Properties predicted by machine learning for real and hypothetical materials (not calculations):

[ML-r²SCAN with HSE06 band edges] MgO₂C₂ [No. 164], Oᵢ, growth conditions giving the lowest defect formation energy (remark: further charges may be stable): energy of defect formation with the Fermi level at the gap centre = 3.2 eV